* HfTi4O9 (C2, monoclinic): ML-r²SCAN electron band mass 4.3 m_0
* Ga5Ge3 (Pm, monoclinic): ML-r²SCAN plasma energy 5.52 eV
* SrSiF6 (P-1), (-112) surface: ML-r²SCAN+rVV10 surface energy σ 0.51 J/m2
* InAlAs2(001) contacted by PtGe: ML-r²SCAN interfacial energy per unit area (γ_int) 0.63 J/m2
* α-Ti3SiC2(0001)/orthorhombic InI(001) stack: ML-r²SCAN+rVV10 (remark: this method failed a lab check) separation work 2.16 J/m2
* PAs3Te6 (P21/m, monoclinic): ML-r²SCAN and r²SCAN+rVV10 εs 54.3
* BeSn2As2(01-12) slab (R-3m, rhombohedral): ML-r²SCAN+rVV10 work function Φ 4.43 eV
* a-Ge21Si14Sb14Te10Se41: ML-r²SCAN+D3 (remark: a learned potential made the glass) estimated band gap Eg excluding band-tail states 1.42 eV
* LaScAu2Ga2 (P-3m1, trigonal): ML-HSE06 estimated band-gap energy 0.00 eV
* Ir5RuY3Bi (P4/nmm, tetragonal): ML-HSE06 estimated band-gap energy 0.00 eV
* monoclinic SrSiO3(10-1)/cubic Si(111) heterojunction: ML-r²SCAN+rVV10 with HSE06 band edges valence band offset (SrSiO3 relative to Si) -4.26 eV
* amorphous 46Sc2O3·54SiO2: an ML model of a learned potential mass per unit volume 3.25 g/cm^3
* KTeIO6 (R-3, rhombohedral): ML-r²SCAN bulk modulus K 53 GPa
* Mg2Zn2InSbO7 (I-42d, tetragonal), diffusion of interstitial Zn, ion charge: 2, path: the easiest: ML-HSE06 on a learned potential's paths activation energy for migration 0.57 eV
* Th5Ge3 (P63/mcm), Th and Ge on each other's sites, charge: 0: ML-r²SCAN formation energy of a close antisite pair 3.01 eV
* amorphous 21.2Na2O·41.2SiO2·37.6HfO2: ML-r²SCAN+rVV10 (remark: a learned potential made the glass) ΔEf -3.09 eV per atom